Estimates, from a fitted model

# ML-estimated thermal conductivity [W m⁻¹ K⁻¹]; ML-estimated Debye temperature θ_D [K]; ML-estimated modulus of rigidity [GPa]; ML-estimated formation enthalpy per atom [eV per atom]
LaSe2PO = 1.67 217 21 -1.84
Co2BN2F = 7.1 497 63 -0.89
Cs2CuCl3.25Br0.75 = 0.66 131 5.9 -1.65
NaLuMo2O8 = 2.81 333 32 -2.51
SnTiI = 1.44 190 20 -0.56
AsPOs = 17.8 470 140 -0.43
Cr2ZrK2Se2O13 = 2.25 346 27 -1.93
Ca9P2N4 = 3.35 473 46 -1.08
CaCs4Cl6 = 0.65 160 8 -2.45
In3GdSr4O10 (Cm) = 1.67 361 49 -2.70
Mg2YbO2 = 3.38 452 63 -2.53
BeSiAs2 = 63 457 60 -0.29
Co2SbTe2 (P63/mmc) = 7.5 251 37 -0.22
As0.92InP0.08 = 11.2 247 29 -0.30
YRhSb = 10.1 274 50 -1.05
LiY0.98Ho0.02F4 = 5.4 428 35 -4.06
Ga1.97Fe0.03O3 = 11.5 563 80 -2.25
CrAsSe4 = 2.11 202 18 -0.34
Cs6AgHg2I11 = 0.261 88.7 5.0 -1.22
Sb2As2PdPt3 = 14.6 190 31 -0.48
TmCeSe3 = 0.96 228 31 -2.14
BeAl1.99Cr0.01O4 = 31.2 1050 160 -3.43
Al0.63In0.37P = 16.8 404 42 -0.59
Sr0.29Ba0.71CO3 = 1.31 334 25 -2.54